These calculated values have been blurred a little, so none is exact.

Approximate HSE06 predicts the binding energy (positive if they attract) (between neutral defects) for magnesium at the silicon position complexed with gallium at the silicon position (MgSi–GaSi) in 4H-carborundum to be 0.8 eV.
In approximate r2SCAN, the transition level above valence band (0/-1) associated with Hf on Al's site next to Hf on Al's site in alpha-Al2O3 (R-3c) is 6.59 eV.
For HfSeS on WS2 (remark: this method failed a lab check: barrier for holes), we find the approximate r²SCAN+rVV10 with HSE06 band edges hole barrier from the lower sheet into the upper to be about -0.3 eV.
The approximate r2SCAN data give the metastable transition level above valence band (0/-1) for silicon at the hafnium position complexed with magnesium at the hafnium position (SiHf–MgHf) in ordered Hf0.5Zr0.5O2 (Pc, no. 7, ordered alloy phase) (remark: the host may rearrange around Mg_Hf–Si_Hf(0)) as 0.7 eV.
As for a Σ3(111) grain boundary in Rh with Cl for its roomy atom and F for its tight atom, in a 3-fold cell, the segregation energy per defect with approximate r2SCAN comes out at about -1.11 eV.
Entry for the In0.5Al0.5P/In0.5Ga0.5P(001) heterostructure with an interfacial P atom replaced by O (sheet concentration of 1.55×10¹⁴ atoms/cm²): approximate r2SCAN energy relative to the main interface site (in place of P, in the seventh atomic layer of In0.5Ga0.5P) = about 0.96 eV.
Estimated transition level above valence band (+1/0) for strontium at the hafnium position complexed with magnesium at the hafnium position (SrHf–MgHf) in ordered Hf0.5Zr0.5O2 (Pc, no. 7, ordered alloy phase) (remark: the host may rearrange around Mg_Hf–Sr_Hf(+1)) (approximate PBE0): about 1.62 eV.
For an arsenic-on-gallium antisite complexed with an arsenic-on-gallium antisite (AsGa–AsGa) in cubic gallium(III) arsenide, approximate r2SCAN gives the metastable transition level above valence band (+2/+1) as 0.44 eV.
